Estimated by a model fitted to DFT

With ML-r²SCAN, we obtain for N_i migration in fluorite-type calcium difluoride (space group Fm-3m, #225) (q=+3) a migration barrier of 0.92 eV.
Calculations on Si_i migration in rhombohedral lanthanum aluminum oxide (space group R-3c, #167) (q=+2) with ML-predicted HSE06 yield a migration barrier of 1.84 eV.
Calculations on As migration by the interstitial mechanism in C (space group Fd-3m) (diamond-cubic, charge +3) with ML-HSE06 yield a migration barrier of 4.24 eV.
With estimated HSE06, we obtain for migration of the Si_O–V_O pair in polar orthorhombic hafnium dioxide (space group Pca21, #29) (q=-2) a migration barrier of 3.35 eV.
Calculations on C_i migration in elemental silicon (q=+2) with surrogate r²SCAN yield a migration barrier of 0.84 eV.
Calculations on migration of the Au_Si–V_Si pair in 4H-carborundum (space group P63mc, #186) (q=-1) with ML-HSE06 yield a migration barrier of 4.51 eV.
With ML-estimated HSE06, we obtain for vanadium migration by the interstitial mechanism in ZrO2 (space group P21/c) (monoclinic, charge +2) a migration barrier of 2.7 eV.
Calculations on As_i migration in rutile germanium oxide (space group P42/mnm, #136) (q=+5) with ML-estimated r²SCAN yield a migration barrier of 1.34 eV.
With estimated r²SCAN, we obtain for Re_i migration in hexagonal lanthanum(III) oxide (space group P-3m1, #164) (q=+3) a migration barrier of 1.77 eV.
With ML-HSE06, we obtain for interstitial vanadium diffusion in rhombohedral lithium metatantalate (space group R3c, #161) (q=+5) a migration barrier of 3.11 eV.
Calculations on P migration by the interstitial mechanism in CdTe (space group F-43m) (zinc-blende, charge 0) with ML-r²SCAN yield a migration barrier of 0.55 eV.
With surrogate r²SCAN, we obtain for Ni migration by the vacancy mechanism in CoSi2 (space group Fm-3m) (fluorite-type, on Si's site, paired with a vacancy of Si) a migration barrier of 1.72 eV.
Calculations on Cd migration by the vacancy mechanism in In2O3 (space group Ia-3) (bixbyite, on In's site, paired with a vacancy of In, charge -4) with ML-estimated HSE06 yield a migration barrier of 2.06 eV.
With surrogate HSE06, we obtain for Pd_i migration in wurtzite beryllium monoxide (space group P63mc, #186) (q=+2) a migration barrier of 1.57 eV.
Calculations on Ru migration by the interstitial mechanism in BN (space group F-43m) (zinc-blende, charge 0) with ML-estimated HSE06 yield a migration barrier of 2.14 eV.
With estimated HSE06, we obtain for Nb_i migration in β-gallia (space group C2/m, #12) (q=+5) a migration barrier of 1.6 eV.
With estimated HSE06, we obtain for Nb migration by the vacancy mechanism in ZnTe (space group F-43m) (zinc-blende, on Zn's site, paired with a vacancy of Zn, charge +1) a migration barrier of 1.65 eV.
Calculations on P migration by the interstitial mechanism in GaAs (space group F-43m) (zinc-blende, charge 0) with ML-r²SCAN yield a migration barrier of 0.7 eV.
Calculations on interstitial vanadium diffusion in zinc monoxide (q=+5) with ML-predicted r²SCAN yield a migration barrier of 1.46 eV.
Calculations on As migration by the vacancy mechanism in ZnSe (space group F-43m) (zinc-blende, on Se's site, paired with a vacancy of Se, charge 0) with surrogate HSE06 yield a migration barrier of 2 eV.
With ML-estimated HSE06, we obtain for migration of the As_O–V_O pair in rutile titanium(IV) oxide (space group P42/mnm, #136) (q=-1) a migration barrier of 2.86 eV.
With ML-r²SCAN, we obtain for interstitial vanadium diffusion in ordered crystalline indium gallium zinc oxide (space group P2/m, #10) (q=+2) a migration barrier of 1.12 eV.
With ML-predicted r²SCAN, we obtain for Al_i migration in zinc-blende ZnS (space group F-43m, #216) (q=+1) a migration barrier of 1.05 eV.
With ML-HSE06, we obtain for Sn_i migration in magnesium monoxide (q=0) a migration barrier of 0.52 eV.
Calculations on Ca migration by the interstitial mechanism in AlAs (space group F-43m) (zinc-blende, charge +2) with surrogate HSE06 yield a migration barrier of 1.58 eV.
Calculations on P_i migration in gallium(III) antimonide (q=-1) with surrogate r²SCAN yield a migration barrier of 0.76 eV.
With ML-estimated HSE06, we obtain for Mn migration by the interstitial mechanism in SiGe (space group F-43m) (ordered zinc-blende, charge +2) a migration barrier of 0.72 eV.
With surrogate r²SCAN, we obtain for migration of the H_C–V_C pair in rock-salt titanium(IV) carbide (space group Fm-3m, #225) a migration barrier of 2.45 eV.
Calculations on migration of the I_P–V_P pair in gallium monophosphide (q=-1) with estimated r²SCAN yield a migration barrier of 3.24 eV.
Calculations on Re_i migration in θ-aluminium oxide (space group C2/m, #12) (q=+3) with ML-predicted HSE06 yield a migration barrier of 1.51 eV.
Calculations on migration of the I_F–V_F pair in orthorhombic yttrium(III) fluoride (space group Pnma, #62) (q=+1) with ML-estimated r²SCAN yield a migration barrier of 1.7 eV.